Surrogate-model predictions

With ML-HSE06, we obtain for the nearest-neighbour pair of Ge substituting for Mg and I on the O sublattice in rock-salt MgO a Fermi-level-dependent binding energy at mid-gap of -0.33 eV.